Estimates, from a fitted model

For each compound: ML-estimated fundamental band gap [eV]; ML-estimated shear modulus [GPa]
Sr4AgBe6P7 = 1.48, 49.2
Co3S2ICl = 1.73, 15.2
Nd3WF3O6 [P63/m] = 3.86, 56
Hg3MnTe4 = 0.46, 14.2
K2Cd0.85Pd0.15Se2O6 = 3.40, 19.2
ZrTa2RbSe10 = 1.12, 12.7
Ge0.01Si0.99C = 2.83, 191
BiAg8O12 = 0.94, 29.7